Machine-learned estimates follow: all values approximate what the named method would give, and none is a calculation or measurement. Some random noise has been added.

When SiGe, ordered as zinc blende (the real alloy is random) containing the Si vacancy and the Ag-on-Ge substitution as nearest neighbours is treated with surrogate HSE06, the binding energy (drop in energy from two distant neutral defects to one neutral pair) is 1.61 eV.
For ZnTe containing Si on the Te sublattice and Ca substituting for Zn as nearest neighbours, the association energy (energy released on pairing, with all species neutral) at the surrogate HSE06 level of theory is about 0.45 eV.
The short answer is that the surrogate r2SCAN work of adhesion (energy per area to part the interface into relaxed surfaces, leaving the impurity where the energy is lower) for a layer of Cd(0001) on a substrate of lithium niobate-type LiNbO3(11-20) with 1.3e15 atoms/cm² of Al sandwiched between them (remark: not checked against measurements) is 1.0 J/m2.
Next is the F interstitial at the interface between Ti2Pd3 (relaxed from COD 1522188) and SiGe(001) (remark: an idealized interface), where surrogate r2SCAN puts the segregation energy (best interface site versus semiconductor bulk, negative values favour pile-up) at about -1.1 eV.
For silicon containing a single Na interstitial and N at a site normally held by Si as nearest neighbours, the neutral binding energy (referenced to the two isolated neutral defects, positive if pairing is favoured) at the surrogate HSE06 level of theory is 1.02 eV.
In the case of a complex of the Y-on-Ge substitution and the In-on-Si substitution at nearest-neighbour separation in SiGe, ordered as zinc blende (the real alloy is random), the neutral complex binding energy from surrogate HSE06 is 0.3 eV.
For reference, the surrogate HSE06 neutral-pair binding energy (positive when the pair is more stable than its separate neutral parts) for the nearest-neighbour pair of substitutional La on the Ti site and Si substituting for Ti in rutile TiO2 is 0.9 eV.
Based on surrogate r2SCAN, the relaxed interfacial work of separation for Ag(001) on ζ-Fe2N-type Mo2C(111) with S at 3/4 monolayer coverage trapped beneath the film (remark: not checked against measurements) is estimated at about 0.8 J/m².
Entry for vanadium occupying one Ge site immediately neighbouring an extra Cu atom between lattice sites in Ge (remark: all defects neutral): surrogate HSE06 pair binding energy = about 1.6 eV.
For reference, the surrogate HSE06 binding energy (cost of moving the two defects far apart, all species neutral) for a vacant Si site directly beside one Pd atom in place of a host Ge atom in SiGe, ordered as zinc blende (the real alloy is random) is 1.5 eV.
The surrogate HSE06 result for the pair binding energy of a defect pair in Si with As occupying one Si site next to a single vanadium interstitial (remark: all defects neutral) is 0.60 eV.
Method: surrogate r2SCAN; property: segregation energy (final minus initial energy as the dopant leaves the semiconductor interior for the best interface site); structure: substitutional S located at the Si(001)/Hf2Pd boundary (remark: an idealized interface); value: -2.1 eV.
The total binding energy (energy released on assembling the neutral cluster from isolated neutral defects) obtained with surrogate HSE06 for a vacant site bordered by two Mg and two In in substitutional positions in germanium is 4.4 eV.
